Machine-learning estimates, not calculations

compound; space group; case; method; migration barrier [eV]
Si; Fd-3m; Si-vacancy-assisted migration of Si-site N, diamond-cubic, charge state +1; ML-predicted DFT (r2SCAN); 2.86
ordered In0.5Ga0.5As; P-4m2; interstitial Y diffusion, ordered zinc-blende, charge state +3; ML-predicted hybrid DFT (HSE06); 1.44
ZnO; P63mc; interstitial Fe diffusion, wurtzite, charge state +3; surrogate hybrid DFT (HSE06); 0.98
CaF2; Fm-3m; interstitial Zr diffusion, fluorite-type, charge state +4; ML-hybrid DFT (HSE06); 3.03
BAs; F-43m; interstitial Cr diffusion, zinc-blende, charge state 0; ML-estimated DFT (r2SCAN); 2.48
ZnS; F-43m; interstitial Ge diffusion, zinc-blende, charge state 0; ML-predicted hybrid DFT (HSE06); 0.8
Si3N4; P63/m; N-vacancy-assisted migration of N-site Te, β-phase, charge state +2; surrogate DFT (r2SCAN); 5.08
Y2O3; Ia-3; As migration by the vacancy mechanism, bixbyite, on O's site, paired with a vacancy of O, charge -1; ML-estimated DFT (r2SCAN); 2.81
SiC; F-43m; C-vacancy-assisted migration of C-site Fe, 3C, charge state +3; ML-estimated hybrid DFT (HSE06); 6.25
LiTaO3; R3c; interstitial Ru diffusion, rhombohedral, charge state +1; ML-estimated hybrid DFT (HSE06); 1.93
GaAs; F-43m; Si migration by the vacancy mechanism, zinc-blende, on As's site, paired with a vacancy of As, charge -2; ML-DFT (r2SCAN); 2.58
In2O3; Ia-3; O-vacancy-assisted migration of O-site P, bixbyite, charge state +1; ML-estimated DFT (r2SCAN); 2.26
ZnSe; F-43m; Fe migration by the interstitial mechanism, zinc-blende, charge 0; estimated hybrid DFT (HSE06); 0.54
TaN; P-6m2; N-vacancy-assisted migration of N-site Al, WC-type; ML-predicted DFT (r2SCAN); 5.03
ZrO2; P42/nmc; Se migration by the vacancy mechanism, tetragonal, on O's site, paired with a vacancy of O, charge +2; ML-predicted hybrid DFT (HSE06); 2
YF3; Pnma; interstitial Sn diffusion, orthorhombic, charge state 0; ML-hybrid DFT (HSE06); 0.65
TiN; Fm-3m; N-vacancy-assisted migration of N-site Zr, rock-salt; ML-DFT (r2SCAN); 3.72
GaSb; F-43m; interstitial Ge diffusion, zinc-blende, charge state 0; surrogate DFT (r2SCAN); 0.56
TaC; Fm-3m; C-vacancy-assisted migration of C-site Al, rock-salt; ML-DFT (r2SCAN); 5.7
HfSiO4; I41/amd; interstitial Ar diffusion, zircon-type, charge state 0; ML-estimated DFT (r2SCAN); 0.18
SnO; P4/nmm; interstitial As diffusion, tetragonal, charge state +3; estimated DFT (r2SCAN); 1.1
La2O3; P-3m1; La-vacancy-assisted migration of La-site Nb, hexagonal, charge state -1; estimated DFT (r2SCAN); 2.07
GaP; F-43m; interstitial As diffusion, zinc-blende, charge state +2; ML-DFT (r2SCAN); 0.94
CdTe; F-43m; Te-vacancy-assisted migration of Te-site C, zinc-blende, charge state 0; surrogate DFT (r2SCAN); 1.66
TiC; Fm-3m; C-vacancy-assisted migration of C-site Zr, rock-salt; ML-DFT (r2SCAN); 5.2
Ga2O3; C2/m; Ta migration by the interstitial mechanism, β-phase, charge +2; ML-predicted hybrid DFT (HSE06); 1.24
InP; F-43m; interstitial W diffusion, zinc-blende, charge state 0; ML-estimated DFT (r2SCAN); 1.11
GeO2; P3121; interstitial Se diffusion, α-quartz, charge state 0; ML-estimated DFT (r2SCAN); 0.96
NiSi2; Fm-3m; Si-vacancy-assisted migration of Si-site Zn, fluorite-type; surrogate DFT (r2SCAN); 1.75
ZnTe; F-43m; Ru migration by the interstitial mechanism, zinc-blende, charge 0; ML-predicted DFT (r2SCAN); 0.81
HfO2; P21/c; Hf-vacancy-assisted migration of Hf-site Cu, monoclinic, charge state -6; ML-estimated DFT (r2SCAN); 2.58
YOF; R-3m; interstitial Ti diffusion, rhombohedral, charge state +4; ML-estimated DFT (r2SCAN); 2.19